Estimated by a model fitted to DFT

orthorhombic Ag2BaSnS4(001)/cubic Tl2PtCl6(100) stack; ML-r²SCAN+rVV10; work of separation W<sub>sep</sub> 0.4 J/m2
rhombohedral HgIn(01-12)/monoclinic Hf<sub>2</sub>Te(001) interface; ML-r²SCAN+rVV10; work of separation W<sub>sep</sub> 1.13 J/m2
pyrochlore Bi<sub>2</sub>Ru<sub>2</sub>O<sub>7</sub>(110)/cubic RbI(110) interface; ML-r²SCAN+rVV10 (remark: this method failed a lab check: work of separation); work of separation W<sub>sep</sub> 0.55 J/m2
hexagonal Ti<sub>5</sub>Si<sub>3</sub>(10-10)/monoclinic NbTe<sub>2</sub>(20-1) interface; ML-r²SCAN+rVV10; work of separation W<sub>sep</sub> 2.09 J/m2
monoclinic Ir<sub>4</sub>Si<sub>5</sub>(001)/γ-AgI(111)B interface; ML-r²SCAN+rVV10 (remark: this method failed a lab check: work of separation); work of separation W<sub>sep</sub> 1.08 J/m2
P4/nmm InBi(001) on I-42m Cu2ZnGeSe4(001); ML-r²SCAN+rVV10 (remark: this method failed a lab check: work of separation); work of separation W<sub>sep</sub> 0.38 J/m2
PtCoO<sub>2</sub>(01−12) (delafossite structure)/NiAl(110) interface; ML-r²SCAN+rVV10 (remark: this method has passed no lab check, and failed one on pairs that react); work of separation W<sub>sep</sub> 2.55 J/m2
Cu(111) on HfSi(111) (FeB structure); ML-r²SCAN+rVV10 (remark: this method has passed no lab check, and failed one on pairs that react); work of separation W<sub>sep</sub> 2.94 J/m2
Pnma Co2Si(100) on P-62m Pt2Ge(10-10); ML-r²SCAN+rVV10; work of separation W<sub>sep</sub> 4.34 J/m2
cubic ScB<sub>12</sub>(100)/orthorhombic LiC(011) interface; ML-r²SCAN+rVV10 (remark: this method failed a lab check: work of separation); work of separation W<sub>sep</sub> 1.68 J/m2
monoclinic TiS<sub>3</sub>(001)/cubic SrZrO<sub>3</sub>(110) interface; ML-r²SCAN+rVV10; work of separation W<sub>sep</sub> 0.5 J/m2
orthorhombic Pd<sub>2</sub>B(110)/hexagonal Tb(0001) interface; ML-r²SCAN+rVV10; work of separation W<sub>sep</sub> 3.67 J/m2
Mo-terminated Mo<sub>3</sub>Si(001) (A15 structure)/In(101) interface; ML-r²SCAN+rVV10 (remark: this method has passed no lab check, and failed one on pairs that react); work of separation W<sub>sep</sub> 2.47 J/m2
α-Pt<sub>2</sub>Si(100)/orthorhombic SiSe<sub>2</sub>(110) interface; ML-r²SCAN+rVV10 (remark: this method failed a lab check: work of separation); work of separation W<sub>sep</sub> 0.44 J/m2
fcc Pt(110)/orthorhombic YCuS<sub>2</sub>(001) interface; ML-r²SCAN+rVV10 (remark: this method failed a lab check: work of separation); work of separation W<sub>sep</sub> 1.44 J/m2
CsCl-type NdCd(110)/monoclinic Cu<sub>2</sub>SnS<sub>3</sub>(010) interface; ML-r²SCAN+rVV10 (remark: this method failed a lab check: work of separation); work of separation W<sub>sep</sub> 2.36 J/m2